Approximate values from a learned model for possibly hypothetical materials

We ran ML-hybrid DFT (HSE06) on Ta6NbW3 (space group P2_1/m) and found that its estimated energy band gap is 0.00 eV.
When AlInAg3MoO9 (space group P1) is calculated with an ML model of an optimally tuned hybrid with spin-orbit coupling, the estimated energy band gap is 1.44 eV.